These calculated values have been blurred a little, so none is exact.

In this work, the energy barrier for migration within the (1 0 0) plane for diffusion of interstitial carbon in monoclinic HfO₂ (P2₁/c, no. 14, q=-2) at the approximate DFT-HSE06 level is about 2.6 eV.
With approximate DFT-HSE06, the migration barrier for 3D diffusion for diffusion of interstitial nitrogen in diamond-cubic C (Fd-3m, no. 227, q=0, unpaired electrons: 1) is about 1.73 eV.
For the migration barrier for 3D diffusion of diffusion of interstitial hafnium in zinc blende ZnTe (F-43m, no. 216, q=+1, unpaired electrons: 3) (remark: The search reached its limit of time before it had tried every likely hop, so a lower path is likelier than usual; If the spin changes on the way, to 1 unpaired electrons, the barrier in r2SCAN could be as low as 0.99 eV), approximate DFT-r2SCAN yields about 1.6 eV.
The approximate DFT-HSE06 number for the energy barrier for migration within the (0 0 1) plane of diffusion of interstitial boron in rhombohedral YOF (R-3m, no. 166, q=+3) (remark: In r2SCAN a form with the displaced host atom further from the guest, or the host further rearranged, lies up to 0.2 eV below the lowest compact form; In r2SCAN the search met a form with two or more host atoms on other elements' sites, 1.2 eV under the path's top) is 1.2 eV.
Here the migration barrier for 3D diffusion for migration of the In_Al–V_Al pair in fcc Al (Fm-3m, no. 225) is given by approximate DFT-r2SCAN as 0.98 eV.
In this work, the energy barrier for migration within the (0 0 1) plane for diffusion of interstitial vanadium in hexagonal La₂O₃ (P-3m1, no. 164, q=+5) (remark: The lowest form's or the saddle's largest moves, in the smaller cell and then in HSE06, add up to over 0.8 Å, so HSE06's value is less sure) at the approximate DFT-r2SCAN level is about 1.5 eV.
Modelling diffusion of interstitial copper in polar orthorhombic HfO₂ (Pca2₁, no. 29, q=+1) with approximate DFT-HSE06, one finds that the migration barrier Em in the [0 0 1] direction is 1.52 eV.
We consider diffusion of interstitial cobalt in corundum Al₂O₃ (R-3c, no. 167, q=+3) (remark: At the highest saddle the closed shell isn't the lowest electronic state; If the spin changes on the way, to 4 unpaired electrons, the barrier in r2SCAN in the smaller cell could be as low as 4.15 eV; If the spin changes on the way, to 2 unpaired electrons, the barrier in r2SCAN could be as low as 3.87 eV; If the spin changes on the way, to 2 unpaired electrons, the barrier in HSE06 could be as low as 3.60 eV), for which the approximate DFT-r2SCAN migration barrier Em in the [0 0 1] direction is 4.70 eV.
